Learned estimates of DFT results for known or invented materials (not first-principles results)

C2H5AgN2O5 [P21/c] by ML-r2SCAN+rVV10 -> hole effective mass mh* 5.2 m_0
AlGa [#2] by ML-r2SCAN -> plasma frequency ωp 9.91 eV
bilayer Au2Se3O10 by ML-r2SCAN+rVV10 (remark: this method failed a lab check) -> work of separation W_sep 0.396 J/m2
YCsTe4 [#125] by ML-r2SCAN+rVV10 and PBEsol -> εs 13.4
Ni4WV (111) [#12] by ML-r2SCAN -> E_vac − EF 4.60 eV
Si/Si0.6875Ge0.1875Sn0.125 on AlAs0.9375P0.0625(001) by ML-HSE06 + SOC (remark: this method failed a lab check) -> conduction band offset of Si0.6875Ge0.1875Sn0.125 with respect to Si 0.42 eV
Os(0001) bonded to rhombohedral trifluoride-structured AlF3(11−20) by ML-r2SCAN+rVV10 (remark: this method failed a lab check) -> W_sep 0.35 J/m2
K0.5Na0.5Ta0.5Nb0.5O3/Sr0.5Pb0.5Hf0.75Ti0.25O3 heterojunction (substrate: SrTiO3(001)) by an ML model of a dielectric-dependent hybrid + SOC (remark: this method failed a lab check) -> valence band offset of K0.5Na0.5Ta0.5Nb0.5O3 with respect to Sr0.5Pb0.5Hf0.75Ti0.25O3 -1.18 eV
melt-quenched amorphous Si30Se70 by ML-r2SCAN with HSE06's shift (remark: a learned potential made the glass; this method failed a lab check) -> estimated Tauc gap energy ET 2.43 eV
Pt2PdSrGe2 [#164] by ML-r2SCAN -> plasma frequency ωp 5.76 eV
AgAlSe2(101) [I-42d]/WSe2(0001) [P6_3/mmc] heterointerface, fit 2 by ML-r2SCAN+rVV10 with HSE06 band edges -> valence band offset of AgAlSe2 with respect to WSe2 -0.83 eV
Sn2LaLiSe6 [#9] by ML-HSEsol (remark: without LO-TO splitting) -> top zone-centre optical mode 311 1/cm
melt-quenched amorphous Ta31Te10Se59 by ML-r2SCAN+rVV10 (remark: a learned potential made the glass) -> tensile modulus 38.5 GPa
Rh(001) bonded to Ga2O3(01−12) (corundum type) by ML-r2SCAN+rVV10 with HSE06 band edges -> φBn 1.62 eV
Ga2Sm2GdLa [#164] by ML-r2SCAN -> G 28.7 GPa
SrTe [Fm-3m], Te migration by the interstitial mechanism, path: the easiest by ML-HSE06 on a learned potential's paths -> migration barrier Em 0.14 eV
GeSiTe3 [#162], neutral V_Te center, Te-rich by ML-r2SCAN+rVV10 -> defect formation energy 1.22 eV
P6/mmm YSi2(10-11) on Fd-3m TiW(111) [bcc (111)] by ML-r2SCAN+rVV10 (remark: this method failed a lab check) -> W_sep 3.78 J/m2
Bi5Nd3O12 [#141] by ML-r2SCAN+U -> G 35.9 GPa
RaAgP(0001) [P6_3/mmc] contacted by HfRu(111) [Pm-3m] by ML-r2SCAN+rVV10 with HSE06 band edges (remark: this method failed a lab check) -> φBn 0.48 eV
C17H14O5S [#2] by ML-r2SCAN+rVV10 -> direction-averaged phonon thermal conductivity of the isotopically pure crystal at 300 K from the Boltzmann transport equation with r2SCAN 1.49 W/(m K)
crystalline VN on amorphous Al2O3 with 4.5 O/nm² between them by ML-r2SCAN (remark: a learned potential made the glass; this method failed a lab check) -> effective workfunction Φ_eff 5.59 eV
TiN(100) [Fm-3m]/LuS(100) [Fm-3m] by ML-r2SCAN+rVV10 (remark: this method failed a lab check) -> W_sep 1.10 J/m2
Zn3NbZr10Sb4 (0001) [#189] by ML-RPBE -> RPBE ΔE_ads(*O) -3.16 eV